ML estimates for possibly hypothetical materials (not first-principles results).

With ML-DFT (r2SCAN), we obtain for La4Zr4Co17Pt2 (space group #38) a mass-specific isochoric heat capacity at 298 K of 0.28 J/g·K. Calculations on HfAgGe (space group P63mc) with ML-DFT (r2SCAN) yield a mass-specific isochoric heat capacity at 298 K of 0.20 J/g·K. Calculations on MgCd2P2Se8 (space group #12) with ML-r2SCAN+rVV10 yield a mass-specific isochoric heat capacity at 298 K of 0.32 J/g·K. Calculations on KCr3(SeO4)2(OH)6 (space group #166) with ML-r2SCAN+U yield a mass-specific isochoric heat capacity at 298 K of 0.69 J/g·K. With ML-r2SCAN+rVV10, we obtain for vacancy-ordered double perovskite Cs2TiBr6 a mass-specific isochoric heat capacity at 298 K of 0.28 J/g·K. Calculations on KCr(CO3)2 (space group #2) with ML-r2SCAN+U yield a mass-specific isochoric heat capacity at 298 K of 0.73 J/g·K. With ML-DFT (r2SCAN), we obtain for Y5Ga3 (space group #130) a mass-specific isochoric heat capacity at 298 K of 0.30 J/g·K. With ML-r2SCAN+U+rVV10, we obtain for Pd2WF8 (space group #2) a mass-specific isochoric heat capacity at 298 K of 0.41 J/g·K. Calculations on SrGd2ZrO6 (space group R3) with ML-DFT (r2SCAN) yield a mass-specific isochoric heat capacity at 298 K of 0.35 J/g·K. With ML-DFT (r2SCAN), we obtain for AgC3N2H6S (space group #2) a mass-specific isochoric heat capacity at 298 K of 0.69 J/g·K. Calculations on Pd3IrTe8 (space group #12) with ML-DFT (r2SCAN) yield a mass-specific isochoric heat capacity at 298 K of 0.19 J/g·K. With ML-r2SCAN+rVV10, we obtain for MgZn9Cd2Te4S8 (space group P-43m) a mass-specific isochoric heat capacity at 298 K of 0.34 J/g·K.